Machine-learning estimates, not calculations

Task: estimate the ML-r²SCAN+rVV10 result for the hafnium disulfide (0001)/lithium peroxide (0001) interface.
Answer: ideal work of separation (W_sep) 0.55 J m⁻²

Q: What does ML-r²SCAN+rVV10 give for the palladium silicide (10-10)/actinium dihydride (111) interface?
A: The ideal work of separation (W_sep) is 2.41 J m⁻².

Q: What does ML-r²SCAN+rVV10 give for the yttrium dihydride (110)/indium antimonide (110) interface (remark: this method failed a lab check: work of separation)?
A: The ideal work of separation (W_sep) is 1.15 J m⁻².

Q: What does ML-r²SCAN+rVV10 give for the PrMg (110)/Co2FeSi (110) interface?
A: The ideal work of separation (W_sep) is 2.99 J m⁻².

Q: What does ML-r²SCAN+rVV10 give for the AgScSe2 (10-10)/CaZnF4 (112) interface?
A: The ideal work of separation (W_sep) is 1.16 J m⁻².

Task: estimate the ML-r²SCAN+rVV10 result for Ibam V6Si5(010) on I4/mmm Gd2BiO2(101).
Answer: ideal work of separation (W_sep) 2.07 J m⁻²

Task: estimate the ML-r²SCAN+rVV10 result for the calcium bromide (100)/Na3OCl (100) interface.
Answer: ideal work of separation (W_sep) 1.05 J m⁻²

Task: estimate the ML-r²SCAN+rVV10 result for Fm-3m Cu(111) on Fm-3m KI(100) (remark: this method failed a lab check: work of separation).
Answer: ideal work of separation (W_sep) 0.43 J m⁻²

Q: What does ML-r²SCAN+rVV10 give for the CaTi2O4 (001)/zinc metatitanate (0001) interface (remark: this method failed a lab check: work of separation)?
A: The ideal work of separation (W_sep) is 1.96 J m⁻².

Task: estimate the ML-r²SCAN+rVV10 result for the niobium monoboride (010)/tin dioxide (101) interface (remark: this method failed a lab check: work of separation).
Answer: ideal work of separation (W_sep) 4.19 J m⁻²

Q: What does ML-r²SCAN+rVV10 give for Fm-3m Yb(111) on P63/mcm Zr5Al3C(10-11)?
A: The ideal work of separation (W_sep) is 2.07 J m⁻².

Q: What does ML-r²SCAN+rVV10 give for the lithium (111)/CaZn2As2 (0001) interface (remark: this method failed a lab check: work of separation)?
A: The ideal work of separation (W_sep) is 1.5 J m⁻².

Q: What does ML-r²SCAN+rVV10 give for the sodium (111)/boron subphosphide (01-12) interface (remark: this method failed a lab check: work of separation)?
A: The ideal work of separation (W_sep) is 1.2 J m⁻².

Task: estimate the ML-r²SCAN+rVV10 result for the TiAlN2 (001) [rock salt (100)]/osmium diphosphide (010) interface (remark: this method failed a lab check: work of separation).
Answer: ideal work of separation (W_sep) 2.44 J m⁻²

Q: What does ML-r²SCAN+rVV10 give for P63/mmc TaS2(0001) on I4/mmm WSi2(001)?
A: The ideal work of separation (W_sep) is 1.31 J m⁻².

Task: estimate the ML-r²SCAN+rVV10 result for calcium (001) bonded to vanadium nitride (001) (rock salt structure) (remark: this method has passed no lab check, and failed one on pairs that react).
Answer: separation work 1.47 J m⁻²